Estimated by a model fitted to DFT

Q: What does ML-predicted r2SCAN+rVV10 give for SrCu2O2(100) (I41/amd) grown on PbO(100) (Pbcm)?
A: The work of separation is 0.56 J/m².

Task: estimate the ML-predicted r2SCAN+rVV10 result for Cmc21 WP2(010) on R-3c IrF3(01-12) (remark: this method failed a lab check: work of separation).
Answer: work of separation 1.82 J/m²

Task: estimate the ML-predicted r2SCAN+rVV10 result for AuSn(10-11) (P63/mmc) grown on Zr2Se(010) (Pnnm).
Answer: work of separation 2.42 J/m²

Task: estimate the ML-predicted r2SCAN+rVV10 result for Os(10-10) (P63/mmc) grown on HfS3(001) (P21/m) (remark: this method failed a lab check: work of separation).
Answer: work of separation 1.44 J/m²

Task: estimate the ML-predicted r2SCAN+rVV10 result for MgPd(111) (Pm-3m) grown on Nd(0001) (P63/mmc).
Answer: work of separation 2.6 J/m²

Q: What does ML-predicted r2SCAN+rVV10 give for VIr3(110) (Pm-3m) grown on ZnSb(100) (Pbca) (remark: this method failed a lab check: work of separation)?
A: The work of separation is 3.01 J/m².

Q: What does ML-predicted r2SCAN+rVV10 give for Ag(111) (Fm-3m) grown on MgSiAs2(001) (I-42d) (remark: this method failed a lab check: work of separation)?
A: The work of separation is 1.23 J/m².

Task: estimate the ML-predicted r2SCAN+rVV10 result for Tl2O(0001) (R-3m) grown on Zr2N2S(0001) (P63/mmc).
Answer: work of separation 0.65 J/m²

Q: What does ML-predicted r2SCAN+rVV10 give for WSi2(001) (I4/mmm) grown on PtSi(100) (Pnma)?
A: The work of separation is 3.38 J/m².

Q: What does ML-predicted r2SCAN+rVV10 give for CuCl(110) (F-43m) grown on CdS(110) (F-43m)?
A: The work of separation is 0.41 J/m².

Q: What does ML-predicted r2SCAN+rVV10 give for ErAs(100) (Fm-3m) grown on CoB(110) (Pnma)?
A: The work of separation is 2.48 J/m².

Task: estimate the ML-predicted r2SCAN+rVV10 result for Pd(110) (Fm-3m) grown on AlInAs2(100) (P-4m2) [zincblende (110)] (remark: this method failed a lab check: work of separation).
Answer: work of separation 3.09 J/m²